Machine-learning estimates, not calculations

We ran ML-estimated r2SCAN+rVV10 on Ti6Ge5(010) deposited on Ti3AlC2(0001) and found that its work of separation per unit area is 3.96 J/m².